These calculated values have been blurred a little, so none is exact

Calculations on the complex formed by S-site F and S-site F in 2H-molybdenum disulfide (P6_3/mmc) with approximate HSE (remark: F_S–F_S(+2) has its parts in two layers) yield a pairing energy for p-type limit, EF = Ev (energy released on pairing) of 0.26 eV.